Properties predicted by machine learning for known or invented materials (not calculations).

a-Si5Sb14Te64S17 (at.%) was studied in an ML model of a learned potential, where its density ρ equals 5.23 g/cm3.

Within ML-r²SCAN, CrGeTe3 in P-31m is found to have an electronic contribution to the dielectric constant from r2SCAN of 12.9.

Within ML-r²SCAN, Mg5OS4 in I4/mmm (remark: without LO-TO splitting) is found to have a highest Γ-point phonon frequency of 472 cm^-1.

Within ML-DD-RSH-CAM, bromine substituting for selenium (Br_Se) in Ru2MgHo2Se8 in P63/m (remark: further charges may be stable; 4f levels left out) is found to have an E(1+/0) - E_VBM of 1.01 eV.

Within ML-r²SCAN, a dilute Na solute in Cu in Fm-3m is found to have a solution energy relative to the elemental solute of 1.40 eV.

A dilute Nb impurity in Mo was studied in ML-r²SCAN, where its solution energy relative to the elemental solute equals -0.48 eV.

HfNi3Sb4 in P-3m1 was studied in ML-r2SCAN+rVV10, where its heat of formation equals -0.34 eV/atom.

Sn2H8N4ClF3 in P1 was studied in ML-r2SCAN+rVV10, where its conduction-band effective mass equals 0.54 m0.

Within ML-r²SCAN, HfNiCuBi in P-3m1 is found to have a shear modulus of elasticity of 24.6 GPa.

Within ML-r²SCAN, a (11-2) slab of ZrSnCaO5 in C2/c (from the bulk band edges) is found to have a VBM depth below vacuum of 7.18 eV.

a-HfO2–La2O3–SiO2–ZrO2 (47.1 mol% HfO2, 14.9 mol% La2O3, 23 mol% SiO2, 14.9 mol% ZrO2) was studied in ML-r²SCAN (remark: a learned potential made the glass), where its static relative permittivity equals 17.6.

Ba3Na6Te2Pb2Cl24 in C2/c was studied in ML-HSE, where its estimated band gap equals 3.34 eV.

Within ML-r2SCAN with HSE06 band edges, fluorine substituting for oxygen (F_O) in Y2O3 in C2/m (remark: further charges may be stable) is found to have an E(0/1-) - E_VBM of 5.41 eV.

Hf7VO16 in Fm-3m was studied in ML-r²SCAN, where its estimated band gap equals 0.83 eV.

CaLa2Al6 in P2/m was studied in ML-r2SCAN, quasi-harmonic to first order, where its αV/3 at 300 K (r2SCAN) equals 12.7 10⁻⁶/K.

Within ML-r²SCAN, Mg5Zn2 in Ibam is found to have an estimated band gap of 0.00 eV.

A (112) slab of Ni2RhGe2 in P4/nmm was studied in ML-RPBE, where its O adsorption energy (RPBE) equals 0.62 eV.

LaO3H3 in P63/m was studied in ML-r²SCAN, where its conduction-band effective mass equals 0.65 m0.

Within ML-r2SCAN+rVV10, bilayer GaHI (remark: this method failed a lab check) is found to have an interlayer separation energy of 0.181 J m⁻².

Within ML-HSE, a (0001) slab of ReBaO3 in P63/mmc (from the bulk band edges) is found to have a VBM depth below vacuum of 3.80 eV.

Within an ML model of the study of a defect (r2SCAN, against HSE06's band edges), interstitial arsenic (As_i) in CdSe in F-43m (remark: further charges may be stable) is found to have a defect formation enthalpy at mid-gap EF under the growth conditions most favourable to the defect of 2.44 eV.

AlScTeO6 in R3 was studied in ML-r2SCAN, without spin-orbit coupling, over all directions, where its conduction-band effective mass equals 0.75 m0.

Within ML-r²SCAN, a (10-10) slab of GaPO4 in P6422 is found to have a surface energy γ of 0.97 J m⁻².

A (11-22) slab of Ni3Ga3Nb6Mn in P3121 was studied in ML-r²SCAN, where its surface energy γ equals 2.31 J m⁻².

Within ML-r2SCAN+rVV10, cubic Co2MnSn (111) on cubic AuZn (110) (remark: this method failed a lab check) is found to have a work of interfacial separation of 3.40 J m⁻².

WTm6O12 in R-3 was studied in ML-G0W0 from HSE06 with spin-orbit coupling (remark: 4f levels left out), where its estimated band gap equals 5.16 eV.

Within ML-r²SCAN, Sn5Ag3Ca6 in Cm is found to have an incompressibility of 46.4 GPa.

Within ML-r2SCAN+rVV10, SnInCuSe3 in Cmcm (remark: without LO-TO splitting) is found to have a highest Γ-point phonon frequency of 204 cm^-1.

BeSiO3 in Pbam was studied in ML-r²SCAN (remark: without LO-TO splitting), where its highest Γ-point phonon frequency equals 1174 cm^-1.

Within ML-r²SCAN, K3Sc(BO3)2 in Pnnm is found to have a static εr of 9.6.

Within ML-HSE, YAlGe2 in Cmmm is found to have an estimated band gap of 0.00 eV.

Within ML-HSE, Ga3CoLi4S8 in R-3m is found to have an estimated band gap of 1.86 eV.